Estimates, from a fitted model

# ML-estimated band-gap energy [eV]; ML-estimated volume per atom [Å³]; ML-estimated formation enthalpy per atom [eV/atom]; ML-estimated room-temperature thermal conductivity [W/(cm K)]
MnTaS$_{4}$, 1.14, 19.54, -1.04, 0.057
LaMoN$_{3}$, 1.08, 12.87, -1.05, 0.076
CsTi$_{0.13}$W$_{1.87}$O$_{6}$, 3.16, 15.70, -2.32, 0.0176
SbSeCl, 1.96, 26.8, -0.56, 0.0110
AgSb3PbSe6, 0.82, 26.6, -0.27, 0.00482
Zr$_{0.99}$C$_{0.01}$O$_{2}$, 5.38, 11.39, -3.81, 0.072
Sc$_{0.22}$Al$_{0.78}$N, 5.22, 10.99, -1.71, 0.099
GaAs0.84P0.16, 1.61, 22.2, -0.44, 0.120
DyBS$_{3}$, 2.75, 19.15, -1.44, 0.0180
Y$_{0.3}$Ce$_{0.7}$TaO$_{4}$, 3.18, 13.07, -3.57, 0.0235
monoclinic GeLaRbSe$_{4}$ (space group P2$_{1}$, No. 4), 2.48, 30.7, -1.36, 0.0079
LiZn0.85Be0.15N, 2.35, 9.63, -0.57, 0.062
InHg4As0.7Br5.3, 2.23, 30.4, -0.61, 0.00322
Ba$_{2}$Nb$_{2}$O$_{7}$, 3.80, 14.53, -3.18, 0.0130
BaDyO$_{3}$, 4.04, 16.37, -3.31, 0.052
Cs$_{2}$GeO$_{0.4}$S$_{2.6}$, 3.18, 32.1, -1.28, 0.00499